Estimated by a model fitted to DFT

With ML-HSE06, we obtain for a nearest-neighbor pair of interstitial Co and Se on the O site in monoclinic ZrO2 (space group P21/c) a binding energy of the +2 complex of 0.3 eV.
With estimated HSE06, we obtain for the first-neighbour pair formed by substitutional Be on the Ga site and the Ca-on-Ga substitution in zinc-blende GaSb a stabilization energy of the pair in Be_Ga(-1) + Ca_Ga(-1) + h⁺ → Be_Ga–Ca_Ga(-1) of 0.07 eV.
Calculations on a complex of a single Al atom replacing Si and an interstitial N atom at nearest-neighbour separation in alpha-quartz SiO2 (space group P3221) with ML-predicted HSE06 yield a binding energy (positive if they attract) (Al_Si(-1) + N_i(+1) → Al_Si–N_i(0)) of 1.78 eV.
Calculations on a vacancy of O next to interstitial Mn in theta-Al2O3 with surrogate HSE06 yield a pair binding energy for a Fermi level at mid-gap of 1.16 eV.
With ML-HSE06, we obtain for the Li_Ga-Lu_Ga pair in β-Ga2O3 (space group C2/m) a binding energy, neutral complex from neutral partners of 0.49 eV.
With estimated HSE06, we obtain for iron at a germanium site paired with a H_i interstitial in SiGe, ordered as zinc blende (the real alloy is random) a neutral complex dissociation energy of 0.93 eV.
Calculations on an extra, interstitial copper atom beside yttrium at a lanthanum site in A-La2O3 with ML-predicted HSE06 yield a complex binding energy, Y_La(0) + Cu_i(+2) → Y_La–Cu_i(+2) of 0.28 eV.
With ML-HSE06, we obtain for Mg at a site normally held by In adjacent to Zr at a site normally held by In in cubic InP (space group F-43m) a binding energy with pair and constituents neutral of 1.63 eV.
With ML-predicted HSE06, we obtain for one C atom in place of a host As atom next to a single F interstitial in In0.5Ga0.5As, with In and Ga in alternate (001) planes (the real alloy is mostly random) a binding energy, neutral complex from neutral partners of 1.1 eV.
Calculations on Mg on the Sc sublattice paired with interstitial Mn at nearest-neighbour distance in bixbyite Sc2O3 with surrogate HSE06 yield a E_B (neutral) of 3.84 eV.
Calculations on an extra Cr atom between lattice sites as a nearest neighbour of the Hf-on-Mo substitution in 2H-MoS2 with surrogate HSE06 yield an association energy for Hf_Mo(-2) + Cr_i(+2) → Hf_Mo–Cr_i(0) of 2.01 eV.
With ML-predicted HSE06, we obtain for S at a site normally held by N immediately neighbouring a single Br atom replacing N in wurtzite AlN a binding energy (positive if they attract) (Br_N(+2) + S_N(+1) → Br_N–S_N(+3)) of -0.89 eV.
With estimated HSE06, we obtain for Cl on As's site next to Si on Ga's site in zinc-blende GaAs (space group F-43m) a defect-pair binding energy for Cl_As(0) + Si_Ga(+1) → Cl_As–Si_Ga(+1) of 0.35 eV.
With ML-predicted HSE06, we obtain for Te substituting for Si next to interstitial Fe in diamond cubic Si (space group Fd-3m) a binding energy in the neutral charge state of 0.43 eV.
Calculations on the V_C defect and a single Mn interstitial side by side in 4H-SiC with surrogate HSE06 yield a binding energy (positive if they attract) (v_C(+1) + Mn_i(+1) → v_C–Mn_i(+2)) of 2.32 eV.
With ML-predicted HSE06, we obtain for gold in place of one carbon atom paired with a hydrogen interstitial in cubic diamond (C) an energy gain upon Au_C(-1) + H_i(0) → Au_C–H_i(-1) of 2.89 eV.
Calculations on a complex of Sb at a site normally held by Si and the Cl interstitial at nearest-neighbour separation in Si2N2O (space group Cmc21) with estimated HSE06 yield a fixed-charge binding energy (q = -2) of 0.33 eV.
With ML-predicted HSE06, we obtain for interstitial H and one F atom in an interstitial position side by side in bulk hexagonal BN a binding energy at E_F = mid-gap of 2.54 eV.
Calculations on a F_O substitution next to interstitial copper in hafnon, HfSiO4 with estimated HSE06 yield a complex binding energy, F_O(-1) + Cu_i(+1) → F_O–Cu_i(0) of 1.81 eV.
With surrogate HSE06, we obtain for the Co_i defect paired with a vacant O site at nearest-neighbour distance in monoclinic HfO2 a binding energy (positive if they attract) (v_O(+2) + Co_i(+1) → v_O–Co_i(+3)) of 0.18 eV.
With surrogate HSE06, we obtain for a nearest-neighbor pair of a W_Hf substitution and substitutional antimony on the hafnium sublattice in HfZrO4 (space group Pc) (an ordered alloy) a binding energy (positive if they attract) (Sb_Hf(-1) + W_Hf(-1) → Sb_Hf–W_Hf(-2)) of 0 eV.
Calculations on Ca at a site normally held by In next to the Hf-on-In substitution in bixbyite In2O3 (space group Ia-3) with ML-predicted HSE06 yield a binding energy when E_F lies at the conduction band's bottom of 0.54 eV.
Calculations on substitutional Te on the O site next to the Mg_Zn substitutional defect in wurtzite ZnO with ML-predicted HSE06 yield a binding energy of the +1 complex of 0.05 eV.
Calculations on the Al_Ge-Ru_Ge complex in diamond-cubic Ge (space group Fd-3m) with surrogate HSE06 yield a binding energy with pair and constituents neutral of 1.09 eV.
With surrogate HSE06, we obtain for the nearest-neighbour pair of an extra O atom between lattice sites and Mg at a site normally held by Ga in hexagonal GaN a binding energy for E_F pinned at the valence band's top of 1.3 eV.
With estimated HSE06, we obtain for Ta on the Zn sublattice with a single Si atom replacing Ga as its nearest neighbour in crystalline InGaZnO4, with Ga and Zn ordered in rows a binding energy (Fermi level at the conduction band's bottom) of -0.19 eV.
With ML-HSE06, we obtain for Ge on Be's site next to interstitial Cu in wurtzite BeO (space group P63mc) a binding energy with pair and constituents neutral of 1.63 eV.
Calculations on B on Sn's site next to interstitial Mn in tetragonal rutile SnO2 with ML-estimated HSE06 yield a binding energy (positive if they attract) (B_Sn(0) + Mn_i(+3) → B_Sn–Mn_i(+3)) of 2.92 eV.
With surrogate HSE06, we obtain for a single Be atom replacing Si and K substituting for Zr side by side in zircon, ZrSiO4 a binding energy when E_F lies at mid-gap of -1.79 eV.
With ML-HSE06, we obtain for a single C atom replacing Ca paired with the Cl-on-F substitution at nearest-neighbour distance in fluorite CaF2 a binding energy (attraction positive) for C_Ca(+2) + Cl_F(+2) → C_Ca–Cl_F(+4) of 0.48 eV.
Calculations on the I_O-I_O complex in rock-salt MgO with estimated HSE06 yield a binding energy of the complex formed via I_O(+1) + I_O(+1) → I_O–I_O(+2) of -0.05 eV.
With ML-predicted HSE06, we obtain for substitutional Na on the Si sublattice paired with a Sr atom occupying a Si site in β-Si3N4 a charge-conserving binding energy for Na_Si(0) + Sr_Si(0) → Na_Si–Sr_Si(0) of 2.54 eV.